Estimates, from a fitted model

Columns: ML-estimated volume per atom [Å³]; ML-estimated room-temperature thermal conductivity [W m⁻¹ K⁻¹]
Cl₃NO₃Pr₄ is 19.22 1.6
Ag₂Ti₀.₉₉Si₀.₀₁Te₃O₁₂ is 13.39 1.4
Fe₄AsF₉ is 12.72 1.7
Ni₂BiPO₆ is 11.63 2.5
Y0.32Yb0.68PO4 is 11.87 4.8
In2H12C3S7N2 is 14.33 1.4
Sr5HfGa6Si6O28 is 12.73 2.1
SbEu₄(GaN₂)₃ is 16.37 3.4